Estimates, from a fitted model

For each compound: ML-estimated work function [electron volts]; ML-estimated bulk modulus [GPa]; ML-estimated volume per atom [Å³ per atom]; ML-estimated room-temperature thermal conductivity [W/(m K)]
WIn2, 4.30 105 20.6 12
CrVS4, 5.26 44.2 17.39 5.4
Hf0.88Nb0.12Ge, 4.22 142 17.96 9
As2S9I10O19, 5.37 14.1 23.1 1.4
Zn0.04Cd0.96, 4.08 46.0 21.5 80
Dy2Ti12H5C4N21, 4.53 140 10.53 3.4
KCdC3S3N3, 4.92 10.9 20.9 1.5
C0.25N0.75, 5.42 12.5 12.41 7.8
Mn3Se4, 4.87 38.3 20.8 1.5
MnFeO2, 4.37 143 10.83 5.2
BaNa9Cu2Sb5, 3.19 26.7 28.0 1.0
Ti5Ni6, 4.09 157 13.43 7.7
SiBi2SeO4, 5.08 80 15.61 1.4
V2SnO4, 4.38 126 12.00 3.5